Estimates from a network trained on simulations for real and hypothetical materials (not first-principles results).

- In0.0625Ga0.9375As0.8125P0.1875–AlAsP (P fraction 0.1875) heterointerface on GaAs(001): ML-HSE06 with spin–orbit coupling (remark: this method failed a lab check) band offset CBM(second layer) − CBM(first layer) -0.01 eV
- In0.1875Al0.8125As0.9375P0.0625–AlAsP (P fraction 0.0625) heterointerface on GaAs(110): ML-HSE06 with spin–orbit coupling (remark: this method failed a lab check) band offset CBM(second layer) − CBM(first layer) -0.02 eV
- In0.125Ga0.875As0.25P0.75–GaAs heterointerface on GaAs(001): ML-HSE06 with spin–orbit coupling (remark: this method failed a lab check) band offset CBM(second layer) − CBM(first layer) -0.23 eV
- Ge–InGaAs (In fraction 0.1875) heterointerface on GaAs(001): ML-HSE06 with spin–orbit coupling (remark: this method failed a lab check) band offset CBM(second layer) − CBM(first layer) -0.18 eV
- In0.6875Al0.3125P/Cd0.875Mg0.125S0.8125Se0.1875 on In0.6875Al0.3125P(001): ML-HSE06 with spin–orbit coupling (remark: this method failed a lab check) band offset CBM(second layer) − CBM(first layer) -0.70 eV
- GaAsSb (Sb fraction 0.3125)–GaAsP (P fraction 0.5) heterointerface on GaP(110): ML-HSE06 with spin–orbit coupling (remark: this method failed a lab check) band offset CBM(second layer) − CBM(first layer) 0.39 eV
- AlP–GaPSb (Sb fraction 0.0625) heterointerface on GaAs0.875Sb0.125(110): ML-HSE06 with spin–orbit coupling (remark: this method failed a lab check) band offset CBM(second layer) − CBM(first layer) 0.21 eV
- InGaP (In fraction 0.5)–In0.125Ga0.875As0.375P0.625 heterointerface on GaAs(001): ML-HSE06 with spin–orbit coupling (remark: this method failed a lab check) band offset CBM(second layer) − CBM(first layer) 0.03 eV
- Al0.0625Ga0.9375As0.9375Sb0.0625–Si0.8125Ge0.15625Sn0.03125 heterointerface on Ge(001): ML-HSE06 with spin–orbit coupling (remark: this method failed a lab check) band offset CBM(second layer) − CBM(first layer) -0.50 eV
- Al0.3125In0.6875N/Al0.5Ga0.5N on GaN(10−10): ML-HSE06 with spin–orbit coupling (remark: this method failed a lab check) band offset CBM(second layer) − CBM(first layer) 1.34 eV
- SiGe (Ge fraction 0.71875)–SiGe (Ge fraction 0.28125) heterointerface on Si0.875Ge0.125(001): ML-HSE06 with spin–orbit coupling (remark: this method failed a lab check) band offset CBM(second layer) − CBM(first layer) -0.17 eV
- InAlAs (In fraction 0.875)–In0.5Ga0.5As0.0625P0.9375 heterointerface on GaAs(001): ML-HSE06 with spin–orbit coupling (remark: this method failed a lab check) band offset CBM(second layer) − CBM(first layer) 0.56 eV
- Si/ZnS0.5Se0.3125Te0.1875 on Si0.75Ge0.25(001): ML-HSE06 with spin–orbit coupling (remark: this method failed a lab check) band offset CBM(second layer) − CBM(first layer) 0.45 eV
- Hg0.5Mg0.5S0.5625Se0.4375–In0.25Al0.75As0.75Sb0.25 heterointerface on In0.625Al0.375As(001): ML-HSE06 with spin–orbit coupling (remark: this method failed a lab check) band offset CBM(second layer) − CBM(first layer) 0.99 eV
- In0.1875Ga0.8125As0.625Sb0.375–In0.5625Al0.4375As0.5625P0.4375 heterointerface on InAs0.6875P0.3125(001): ML-HSE06 with spin–orbit coupling (remark: this method failed a lab check) band offset CBM(second layer) − CBM(first layer) 0.40 eV
- MgSTe (Te fraction 0.0625)–Ge heterointerface on GaAs(001): ML-HSE06 with spin–orbit coupling (remark: this method failed a lab check) band offset CBM(second layer) − CBM(first layer) -0.43 eV
- ZnTe–InGaSb (In fraction 0.1875) heterointerface on InAs(001): ML-HSE06 with spin–orbit coupling (remark: this method failed a lab check) band offset CBM(second layer) − CBM(first layer) -0.71 eV
- ZnCdSe (Zn fraction 0.0625)–AlSb heterointerface on Zn0.375Cd0.625Se(001): ML-HSE06 with spin–orbit coupling (remark: this method failed a lab check) band offset CBM(second layer) − CBM(first layer) 1.09 eV
- In0.875Al0.125P/In0.4375Ga0.5625As on InP0.75Sb0.25(001): ML-HSE06 with spin–orbit coupling (remark: this method failed a lab check) band offset CBM(second layer) − CBM(first layer) -0.50 eV
- In0.1875Ga0.8125As/Zn0.5625Cd0.3125Mg0.125S0.3125Se0.4375Te0.25 on InP(001): ML-HSE06 with spin–orbit coupling (remark: this method failed a lab check) band offset CBM(second layer) − CBM(first layer) 0.39 eV
- In0.5Al0.5As0.75Sb0.25–InAs heterointerface on InP(001): ML-HSE06 with spin–orbit coupling (remark: this method failed a lab check) band offset CBM(second layer) − CBM(first layer) -0.76 eV
- In0.625Ga0.375As0.5P0.5–SiGe (Ge fraction 0.84375) heterointerface on GaP(001): ML-HSE06 with spin–orbit coupling (remark: this method failed a lab check) band offset CBM(second layer) − CBM(first layer) 0.10 eV
- In0.625Ga0.375As0.6875P0.3125/In0.5Al0.5As0.625Sb0.375 on InP(001): ML-HSE06 with spin–orbit coupling (remark: this method failed a lab check) band offset CBM(second layer) − CBM(first layer) 0.61 eV
- MgSTe (Te fraction 0.5625)–InGaAs (In fraction 0.9375) heterointerface on GaSb(110): ML-HSE06 with spin–orbit coupling (remark: this method failed a lab check) band offset CBM(second layer) − CBM(first layer) -1.57 eV
- GaAs0.875P0.125/Hg0.3125Cd0.5625Mg0.125S on GaAs(110): ML-HSE06 with spin–orbit coupling (remark: this method failed a lab check) band offset CBM(second layer) − CBM(first layer) -0.76 eV
- InAlP (In fraction 0.5)–In0.4375Ga0.5625As0.8125P0.1875 heterointerface on GaAs(001): ML-HSE06 with spin–orbit coupling (remark: this method failed a lab check) band offset CBM(second layer) − CBM(first layer) -0.38 eV
- InGaAs (In fraction 0.5)–GaAs heterointerface on Zn0.1875Mg0.8125S(110): ML-HSE06 with spin–orbit coupling (remark: this method failed a lab check) band offset CBM(second layer) − CBM(first layer) 0.34 eV
- Al0.25Ga0.75As0.625P0.375–Ge heterointerface on Si0.625Ge0.375(001): ML-HSE06 with spin–orbit coupling (remark: this method failed a lab check) band offset CBM(second layer) − CBM(first layer) -0.10 eV
- InGaP (In fraction 0.4375)–GaAsSb (Sb fraction 0.25) heterointerface on GaAs(001): ML-HSE06 with spin–orbit coupling (remark: this method failed a lab check) band offset CBM(second layer) − CBM(first layer) -0.17 eV
- Zn0.375Cd0.625Se/In0.25Al0.75As0.875Sb0.125 on MgSe0.9375Te0.0625(001): ML-HSE06 with spin–orbit coupling (remark: this method failed a lab check) band offset CBM(second layer) − CBM(first layer) 0.75 eV
- AlAsP (P fraction 0.5625)–InP heterointerface on GaAs0.625P0.375(110): ML-HSE06 with spin–orbit coupling (remark: this method failed a lab check) band offset CBM(second layer) − CBM(first layer) -0.15 eV
- MgSSe (Se fraction 0.0625)–GaAsP (P fraction 0.1875) heterointerface on GaAs(110): ML-HSE06 with spin–orbit coupling (remark: this method failed a lab check) band offset CBM(second layer) − CBM(first layer) -0.45 eV